Mg$_{2}$Fe$_{2}$C$_{2}$N [C2/m] by ML-DFT-r2SCAN -> plasma frequency 2.52 eV
Ba$_{4}$Ga$_{3}$B$_{2}$Pt$_{14}$ [P4mm] by ML-DFT-PBEsol -> formation energy -0.66 eV/atom
SiGe(001) with a LaZn overlayer by ML-r²SCAN with HSE06 band edges (remark: this method failed a lab check) -> electron barrier 0.33 eV
CrSrSi$_{4}$ [C222$_{1}$] by ML-DFT-r2SCAN -> estimated band gap 0.00 eV
Ta5Sn3 [I4/mcm], (321) surface by ML-DFT-r2SCAN -> work function 4.24 eV
ErBi$_{3}$Ti$_{4}$O$_{14}$ [C2/c] by ML-DFT-HSE06 (remark: 4f levels left out) -> estimated band gap 3.90 eV
MgAl$_{4}$S$_{7}$ [C2/m] by ML-DFT-r2SCAN -> electronic permittivity by r2SCAN 4.91
Ti$_{2}$InP [R$\bar{3}$m] by ML-DFT-r2SCAN -> bulk modulus 108 GPa